Values estimated by a neural network for known or invented materials (not first-principles results)

Compound	Symmetry	Theory	Estimated least direct gap [eV]
Cs5Mo4BiO16	P-1	ML-r2SCAN	4.1